# Learned estimates of DFT results for known or invented materials (not first-principles results)

[ML-r²SCAN shifted to the HSE06 gap] Sr6PbO8 (Fm-3m, cubic): V-number = 19.6
[ML-r²SCAN+rVV10 with HSE06 band edges] La2S5 (P4_2/mnm, tetragonal), Co on the S site (Co_{S}), in the growth environment that most promotes this defect (remark: further charges may be stable): E_form at the VBM (q = 0) = 2.27 eV
[ML-r²SCAN with HSE06's shift] SnO2–Ga2O3–In2O3 glass (79.5 mol% SnO2, 15.7 mol% Ga2O3, 4.8 mol% In2O3) (remark: a learned potential made the glass; this method failed a lab check): index of refraction at 633 nm = 2.047
[ML-r²SCAN+rVV10] CuAu(101) on C-ended MoC(0001) (tungsten carbide structure) (remark: this method failed a lab check): adhesion work (no more than twice the surface energy of the metal) = 2.69 J/m^2
[ML-HSE06] K6Mg7B6H38 (Pbcn), (001) surface, from the bulk band edges: electron affinity χ = 0.47 eV
[ML-r²SCAN+rVV10] Ba4Ca4BiSb (Im-3m, cubic): absorption cross section per unit volume of a small sphere in water from 400 to 700 nm = 21.9 μm²/μm³
[ML-r²SCAN] Rh10GeP4 (R-3m, rhombohedral): electronic DOS at the Fermi energy = 0.378 per eV per atom
[ML-r²SCAN] Zr2CuPb (F-43m): rms band velocity at the Fermi level = 3.42 ×10⁵ m/s
[ML-r²SCAN] HgZnSeS (R3m, rhombohedral): integrated molar absorption coefficient of the strongest IR band = 462 km/mol
[ML-r²SCAN+rVV10] scandium monosulfide (100) (Fm-3m)/hafnium (0001) (P6_3/mmc) junction: Φ(ScS) − Φ(Hf) = -1.86 eV
[ML-r²SCAN+U] Mn3Cr9Sn2O24 (R-3, rhombohedral): FM stabilisation energy against the most favourable competing order = -7 meV per magnetic atom
[ML-r²SCAN+rVV10 with HSE06 band edges] arsenic triselenide (C2/m, monoclinic), Dy on the As site (Dy_{As}), in the growth environment that most promotes this defect (remark: further charges may be stable): E_form at the VBM (q = +2) = 0.86 eV
[ML-r²SCAN] SrNiCu2 (R3m, rhombohedral): ε″ (interband, 0.75 eV) = 19.1
[ML-r²SCAN] Ba5La6Pr4Zn9Ga6 (P-42m, tetragonal): Debye velocity = 2.10 km/s
[ML-r²SCAN+rVV10] Hg2InBiAs (P2_1/m, monoclinic): ω_p,max = 4.88 eV
[ML-r²SCAN shifted to the HSE06 gap] Ho2MgTiO6 (P2_1/c, monoclinic): long-wavelength refractive index = 2.06